Surrogate-model predictions (not calculations):

Crystal & Functional & d$_{min}$ (film–substrate) [angstrom] \\
\hline
Fm-3m CoSi2(111) on I-42d CdSnP2(100) & ML-r2SCAN+rVV10 & 2.20 \\
cubic ThO$_{2}$(110) grown on tetragonal Ta$_{3}$B$_{2}$(100), lattice match 2 & ML-r2SCAN+rVV10 & 2.05 \\
TaN(11$\bar{2}$0) (P$\bar{6}$m2) grown on tetragonal CuInS$_{2}$(103) & ML-r2SCAN+rVV10 & 2.22 \\
orthorhombic Cu$_{2}$GeTe$_{3}$(101) grown on cubic Ge(100) & ML-r2SCAN+rVV10 & 2.41 \\
Fm-3m Pd(110) on I-42d CuAlS2(110) & ML-r2SCAN+rVV10 & 2.29 \\
Fd-3m NdMg2(100) on Fd-3m YNi2(100), fit 3 & ML-r2SCAN+rVV10 & 2.52 \\
Pmmn Ag3Sn(100) on P6/mmm LaCu2(0001) & ML-r2SCAN+rVV10 & 2.63 \\
cubic CeO$_{2}$(111) grown on cubic V$_{3}$Si(100), lattice match 2 & ML-r2SCAN+rVV10 & 1.85 \\
P4/mmm Ba2Nb5O9(001) on R-3c Al2O3(01-12) & ML-r2SCAN+rVV10 & 1.91 \\
trigonal La$_{2}$O$_{3}$(0001) grown on cubic TaN(100) & ML-r2SCAN+rVV10 & 2.04 \\
cubic La$_{2}$Hf$_{2}$O$_{7}$(110) grown on trigonal BaMg$_{2}$P$_{2}$(0001) & ML-r2SCAN+rVV10 & 1.96 \\
trigonal MgI$_{2}$(0001) grown on tetragonal SrAu$_{2}$O$_{4}$(100) & ML-r2SCAN+rVV10 & 2.45 \\
P42/mnm MoO2(101) on I-4 ZnAl2Te4(100) & ML-r2SCAN+rVV10 & 2.67 \\
tetragonal MoSi$_{2}$(001) grown on hexagonal TiB$_{2}$(10$\bar{1}$1) & ML-r2SCAN+rVV10 & 1.97 \\
tetragonal BaWO$_{4}$(001) grown on cubic Rb$_{2}$Se(110) & ML-r2SCAN+rVV10 & 2.79 \\
rhombohedral InF$_{3}$(10$\bar{1}$4) grown on cubic CaSe(100) & ML-r2SCAN+rVV10 & 2.21 \\